Estimates for ideal, clean interfaces

| Compound | Method | Remark | Result |
|---|---|---|---|
| P6/mmm HfB2(10-11) on P4/mbm V3B2(100) | estimated r²SCAN+rVV10 | - | work per unit area to separate the interface into two free surfaces 4.64 J/m^2 |
| film of Fd-3m LaMg<sub>2</sub>(110) on P6/mmm tantalum diboride (10-11) | estimated r²SCAN+rVV10 | - | work per unit area to separate the interface into two free surfaces 2.66 J/m^2 |
| film of I-42d zinc tin arsenide (110) on R-3m SrNiF<sub>6</sub>(10-10) | estimated r²SCAN+rVV10 | - | work per unit area to separate the interface into two free surfaces 1.06 J/m^2 |
| I4/mmm TiGa3(101) on I-4 Ni3P(101) | estimated r²SCAN+rVV10 | - | work per unit area to separate the interface into two free surfaces 3.45 J/m^2 |
| Pm-3m TiIr3(110) on Pbcm PbO(100) | estimated r²SCAN+rVV10 | this method failed a lab check: work of separation | work per unit area to separate the interface into two free surfaces 1.34 J/m^2 |
| film of Pnma cesium lead bromide (010) on Pa-3 platinum diphosphide (100) | estimated r²SCAN+rVV10 | - | work per unit area to separate the interface into two free surfaces 0.6 J/m^2 |
| film of Fd-3m dititanium carbide (111) on P6<sub>3</sub>/mmc niobium gallium carbide (0001) | estimated r²SCAN+rVV10 | - | work per unit area to separate the interface into two free surfaces 5.66 J/m^2 |
| P-3m1 CaCd2P2(10-11) on Ibam SiSe2(010) | estimated r²SCAN+rVV10 | - | work per unit area to separate the interface into two free surfaces 0.3 J/m^2 |
| film of P6<sub>4</sub>22 tantalum disilicide (10-10) on P-3m1 tantalum hemicarbide (0001) | estimated r²SCAN+rVV10 | - | work per unit area to separate the interface into two free surfaces 4.35 J/m^2 |
| I4/mmm Th2N2Te(102) on P21/c ZnAs2(100) | estimated r²SCAN+rVV10 | - | work per unit area to separate the interface into two free surfaces 0.62 J/m^2 |
| Fd-3m Bi2Ru2O7(111) on Im-3m Cr(111) | estimated r²SCAN+rVV10 | - | work per unit area to separate the interface into two free surfaces 3.66 J/m^2 |
| film of C2/m zinc metavanadate (201) on R-3m barium hexafluorogermanate (01-12) | estimated r²SCAN+rVV10 | - | work per unit area to separate the interface into two free surfaces 0.66 J/m^2 |
| film of Pm-3n Mo<sub>3</sub>Ge(111) on Fm-3m copper(111) | estimated r²SCAN+rVV10 | - | work per unit area to separate the interface into two free surfaces 3.49 J/m^2 |
| film of Pm-3m ScPt<sub>3</sub>(110) on R-3m copper indium oxide (11-20) | estimated r²SCAN+rVV10 | this method failed a lab check: work of separation | work per unit area to separate the interface into two free surfaces 2.73 J/m^2 |
| interface between nickel monoaluminide (110) and antifluorite-type sodium oxide (110) | estimated r²SCAN+rVV10 | this method failed a lab check: a work of adhesion's change between two substrates | reversible work per unit area to separate the interface into two free surfaces 1.36 J/m^2 |
| film of Fm-3m protactinium nitride (100) on Fm-3m potassium chloride (100) | estimated r²SCAN+rVV10 | this method failed a lab check: work of separation | work per unit area to separate the interface into two free surfaces 0.38 J/m^2 |